Estimated by a model fitted to DFT

Task: estimate the ML-predicted r2SCAN+rVV10 result for the monoclinic bismuth vanadate (110)/tetragonal calcium molybdate (101) interface.
Answer: W_sep 1.4 J/m^2

Q: What does ML-predicted r2SCAN+rVV10 give for the rhombohedral nickel(II) sulfide (11-20)/orthorhombic chrome carbide (101) interface?
A: The W_sep is 2.6 J/m^2.

Q: What does ML-predicted r2SCAN+rVV10 give for the orthorhombic tetraindium triselenide (010)/orthorhombic perovskite barium metaplumbate (001) interface?
A: The W_sep is 0.8 J/m^2.

Task: estimate the ML-predicted r2SCAN+rVV10 result for the cubic trimolybdenum silicide (100)/MAX-phase Zr2InN(10-10) interface.
Answer: W_sep 2.6 J/m^2

Task: estimate the ML-predicted r2SCAN+rVV10 result for beryllium(0001) on top of Sr-ended strontium zirconate (101) (remark: this method failed a lab check: a work of adhesion's change between two substrates).
Answer: W_sep 1 J/m^2

Task: estimate the ML-predicted r2SCAN+rVV10 result for the tetragonal barium titanate (100)/emplectite BiCuS2(001) interface.
Answer: W_sep 0.6 J/m^2

Q: What does ML-predicted r2SCAN+rVV10 give for the tetragonal tungsten disilicide (001)/orthorhombic platinum digermanide (010) interface?
A: The W_sep is 2.3 J/m^2.

Task: estimate the ML-predicted r2SCAN+rVV10 result for the tetragonal titanium aluminide (110)/orthorhombic Pt3Ge2(001) interface.
Answer: W_sep 3 J/m^2

Task: estimate the ML-predicted r2SCAN+rVV10 result for the cubic Co2MnSi(211)/cubic Pd3Sn(111) interface.
Answer: W_sep 3.4 J/m^2

Q: What does ML-predicted r2SCAN+rVV10 give for the CrB-type nickel monoboride (110)/orthorhombic Sr3GeO(100) interface (remark: this method failed a lab check: work of separation)?
A: The W_sep is 1.9 J/m^2.

Q: What does ML-predicted r2SCAN+rVV10 give for the hexagonal tantalum disilicide (0001)/cubic cadmium sulfide (100) interface (remark: this method failed a lab check: work of separation)?
A: The W_sep is 1.8 J/m^2.

Q: What does ML-predicted r2SCAN+rVV10 give for the trigonal hafnium ditelluride (0001)/hexagonal holmium(10-11) interface?
A: The W_sep is 1.6 J/m^2.

Q: What does ML-predicted r2SCAN+rVV10 give for the cubic indium antimonide (111)A/trigonal SrMg2Sb2(0001) interface?
A: The W_sep is 0.9 J/m^2.

Q: What does ML-predicted r2SCAN+rVV10 give for Ama2 Sr2SnS4(010) on Pnma Sr3GeO(100)?
A: The W_sep is 1.5 J/m^2.

Task: estimate the ML-predicted r2SCAN+rVV10 result for the tetragonal SrNb4O6(001)/face-centered cubic palladium(111) interface.
Answer: W_sep 2.1 J/m^2

Q: What does ML-predicted r2SCAN+rVV10 give for the rhombohedral PdCoO2(0001)/orthorhombic germanium monosulfide (100) interface (remark: this method failed a lab check: work of separation)?
A: The W_sep is 2.9 J/m^2.

Q: What does ML-predicted r2SCAN+rVV10 give for Pm-3m ScPt3(111) on R-3m Sr3P2O8(0001) (remark: this method failed a lab check: work of separation)?
A: The W_sep is 1.2 J/m^2.

Q: What does ML-predicted r2SCAN+rVV10 give for the rhombohedral nickel carbide (01-12)/cubic YPt3(111) interface?
A: The W_sep is 3.7 J/m^2.

Q: What does ML-predicted r2SCAN+rVV10 give for the cubic lanthanum hexaboride (111)/hexagonal tungsten carbide (10-11) interface?
A: The W_sep is 3 J/m^2.

Q: What does ML-predicted r2SCAN+rVV10 give for the cubic iron(110)/Mn5Si3-type Y5Si3(0001) interface?
A: The W_sep is 3.2 J/m^2.

Task: estimate the ML-predicted r2SCAN+rVV10 result for the rhombohedral antimony(0001)/rhombohedral ferric oxide (0001) interface (remark: this method failed a lab check: work of separation).
Answer: W_sep 0.8 J/m^2

Task: estimate the ML-predicted r2SCAN+rVV10 result for the trirutile-type magnesium tantalate (100)/P-AuBr(001) interface.
Answer: W_sep 0.2 J/m^2

Task: estimate the ML-predicted r2SCAN+rVV10 result for P42/mnm RuO2(100) on P63/mmc Hf(0001).
Answer: W_sep 6.5 J/m^2

Q: What does ML-predicted r2SCAN+rVV10 give for I41md NbP(001) on C2/c BiVO4(010) (remark: this method failed a lab check: work of separation)?
A: The W_sep is 2.8 J/m^2.